Surrogate-model predictions

[ML-predicted HSE] Si, nearest-neighbor As_{Si}–B_{Si} pair: pair binding energy (As_{Si} (q = +1) + B_{Si} (q = -1) -> (As_{Si}-B_{Si}) (q = 0), energy released on pairing) = 0.37 eV
[ML-predicted HSE] theta-Al2O3, nearest-neighbor C_{O}–F_{O} pair: pair binding energy (neutral pair from neutral constituents, energy released on pairing) = 3.53 eV
[surrogate HSE] GaN, nearest-neighbor Sn_{Ga}–Zr_{Ga} pair: pair binding energy (Fermi level at the valence band maximum, energy released on pairing) = -0.45 eV
[ML-predicted HSE] baddeleyite-type HfO2, nearest-neighbor Cd_{Hf}–V_{Hf} pair: pair binding energy (Fermi level at the conduction band minimum, energy released on pairing) = -1.3 eV